Surrogate-model predictions

Si-I, Pt on Si's site next to interstitial Cu
functional: ML-HSE06
stabilization energy of the pair in Pt_Si(-1) + Cu_i(0) → Pt_Si–Cu_i(-1): 1.05 eV

polar orthorhombic HfO2, S atom occupying an O site paired with a Zr_Hf substitution
functional: ML-estimated HSE06
binding energy at E_F = the host's own trapped hole's level: -0.37 eV

β-Si3N4, nearest-neighbour configuration of the Al-on-Si substitution and K on the Si sublattice
functional: ML-estimated HSE06
E_B (neutral): 1.3 eV

monoclinic ZrO2 (space group P21/c), Li at a site normally held by Zr and a vacancy left by a missing O atom on neighbouring sites
functional: ML-predicted HSE06
reaction energy gain for Li_Zr(-3) + v_O(0) → Li_Zr–v_O(-3): 0.21 eV

Hf0.5Zr0.5O2 in hafnia's polar orthorhombic form, with Hf and Zr in alternate (001) planes, B on Zr's site next to interstitial H
functional: estimated HSE06
binding energy of the pair in charge state +2: 0.95 eV